ML-HSE06 predicts that InCr(NO$_{3}$)$_{2}$ (#148) has a birefringence of 0.191.

ML-HSE06 predicts that LiTm(IO3)4 (P-1) has a birefringence of 0.125.